Estimated by a model fitted to DFT

Calculations on Sn migration by the interstitial mechanism in Al2O3 [R-3c] (corundum, charge +2) with ML-r2SCAN yield a diffusion barrier of 2.63 eV.
Calculations on Br on interstitial sites in the +1 charge state in zinc-blende ZnTe with ML-r2SCAN yield a migration barrier of 0.66 eV.